Values estimated by a neural network for real and hypothetical materials.

[ML-HSE06 with spin–orbit coupling] MgSSe (Se content 6.25%)/InAlP (In content 12.5%), pseudomorphic on GaAs(001) (remark: this method failed a lab check): VBO (first layer relative to the second layer) = -1.71 eV
[ML-HSE06 with spin–orbit coupling] AlGaP (Al content 87.5%)/InAlP (In content 37.5%), pseudomorphic on GaP(001) (remark: this method failed a lab check): VBO (first layer relative to the second layer) = -0.32 eV